Task: estimate the ML-r2SCAN+rVV10 result for a film of PtAl(111) on Si2CN4(100) (remark: this method failed a lab check).
Answer: ideal work of separation (W_sep) 1.75 J m⁻²